Crystal	Space group	Method	Result
rhombohedral CsRbC2S3O	No. 148	ML-r2SCAN	ε_∞ (r2SCAN) 2.89
rhombohedral RhPSe	No. 146	ML-HSE06, on the structure from r²SCAN+rVV10	HSE06 electronic dielectric constant 15.8
Zn8Te7Se	F-43m	ML-r²SCAN and r²SCAN+rVV10	ε_inf 7.66
cubic Ag3Sn5P6	No. 217	ML-r2SCAN	ε_inf 17.3
monoclinic Sn(NH3)BrCl	No. 8	ML-r2SCAN	ε_∞ (r2SCAN) 3.85
orthorhombic Sr4NF5	No. 71	ML-HSE06	ε_inf 2.71
trigonal Li2MgUB12H16	No. 159	ML-HSE06	ε_inf 3.89
NaAlSi2As4	I-4	ML-r2SCAN	ε_∞ (r2SCAN) 9.7
cubic Fr2IrCl6	No. 225	ML-HSE06	ε_inf 3.18
Ba3VS4Cl4	Pbcn	ML-r²SCAN and r²SCAN+rVV10	ε_inf 4.10
rhombohedral K3Al13O26H10	No. 166	ML-r2SCAN	ε_inf 2.73
rhombohedral In2Al3TeSb4	No. 160	ML-r2SCAN	ε_∞ (r2SCAN) 10.9
cubic Na6Co3(PO4)4	No. 220	ML-HSE06, on the structure from r²SCAN+U	ε_inf 2.45
orthorhombic Ca3SbP	No. 62	ML-r²SCAN and r²SCAN+rVV10	ε_inf 7.66
monoclinic ordered Zr0.5Hf0.5O2	No. 7	ML-HSE06, on the structure from r²SCAN	HSE06 electronic dielectric constant 4.53
Th5Cu6As10Pt4	P-1	ML-r²SCANh	ε_inf 18.1
Na2AlGa2FeI6	P21/m	ML-HSE06, on the structure from r²SCAN+rVV10	HSE06 electronic dielectric constant 5.54
Zn3Ni13O16	R-3m	ML-HSE06	ε_inf 4.70
tetragonal Zn5TeO4	No. 119	ML-r²SCANh	ε_inf 5.20
triclinic Sn4Sb2Te3Se4	No. 2	ML-r2SCAN	ε_∞ (r2SCAN) 27.6
orthorhombic BaRu2O4	No. 59	ML-r2SCAN	ε_inf 8.4
monoclinic Mg2Cu2AsP3O14	No. 14	ML-HSE06	ε_inf 3.02
monoclinic Rb4AlInAg2As4	No. 12	ML-r2SCAN	ε_∞ (r2SCAN) 7.14
orthorhombic InAsS3	No. 36	ML-r²SCAN and r²SCAN+rVV10	ε_inf 9.6